Approximate values from a learned model for real and hypothetical materials (not calculations)

ML-r²SCAN+rVV10 with HSE06 band edges predicts that the cubic C(110)/cubic InP(100) interface, lattice match 2 has a valence offset (film less substrate) of -0.45 eV.